A fitted model's guesses for known or invented materials (not simulated directly)

When orthorhombic VRuRhIr (space group Pmmm) is calculated with ML-r²SCAN, the reflectance (633 nm) is 70.6 %.
We ran ML-r²SCAN on cubic SrZrSc3TiN6 (space group F-43m) and found that its reflectance (633 nm) is 19.0 %.
We ran ML-r²SCAN on orthorhombic SrAu2Cd5 (space group Immm) and found that its reflectance (633 nm) is 75.4 %.
We ran ML-r²SCAN on tetragonal Rh2Pd5Au5 (space group I41/acd) and found that its reflectance (633 nm) is 68.1 %.
When orthorhombic Ta3Ni4Pt2 (space group Fmmm) is calculated with ML-r²SCAN, the reflectance (633 nm) is 54.3 %.
We ran ML-r²SCAN on rhombohedral Ca4ScTa3N8 (space group R-3m) and found that its reflectance (633 nm) is 10.7 %.
When Pt3C (space group Cmcm) is calculated with ML-r²SCAN, the reflectance (633 nm) is 59.9 %.
When orthorhombic La2Pt5Bi3 (space group Ibam) is calculated with ML-r²SCAN, the reflectance (633 nm) is 51.6 %.